Estimates from a network trained on simulations for possibly hypothetical materials (not first-principles results)

We ran ML-r²SCAN on HfTiTl2 (I4/mmm) and found that its resistivity times mean free path is 18.3 ×10⁻¹⁶ Ω m².